Output of a DFT surrogate for known or invented materials (not simulated directly)

Within ML-r2SCAN with HSE06 band edges, InP(100) covered by Pd2Ga (remark: this method failed a lab check) is found to have an n-type Schottky barrier height of 0.4 eV.
C20H40CuAs6Se6 in P-1, #2 was studied in ML-r2SCAN+rVV10, where its effective hole mass equals 9 m0.